Estimates, from a fitted model

# ML-estimated elastic constant C11 [GPa]; ML-estimated melting point [kelvins]; ML-estimated thermal conductivity [W/(m K)]
BaMg0.16Nb0.84O3 is 240, 1989, 1.92
Rb2NaAuBr6 is 23, 676, 0.455
Ge0.4Sn0.6O2 is 300, 1795, 38.9
Al0.8Cu0.088Nb0.792P6.32 is 180, 1272, 4.77
Fe0.43Ni0.57 is 230, 1578, 94
Eu0.25La0.75Pd3 is 170, 1738, 25.3
MgCl0.4F1.6 is 130, 1398, 8.0
AuZn2 is 140, 912, 99